Estimated by a model fitted to DFT

| Compound | Theory | Remark | Work of separation per unit area [J/m2] |
|---|---|---|---|
| P-1 Nb2Se9(010) on C2/m Ga2O3(100) | surrogate r²SCAN+rVV10 | - | 0.28 |
| cubic FeRh(111) covered by cubic LiGa(111) | surrogate r²SCAN+rVV10 | - | 2.62 |
| cubic TaRuSb(110) covered by cubic BaS(100) | surrogate r²SCAN+rVV10 | - | 0.95 |
| trigonal Er2O2Se(0001) covered by monoclinic CoGe(100) | surrogate r²SCAN+rVV10 | this method failed a lab check: work of separation | 1.15 |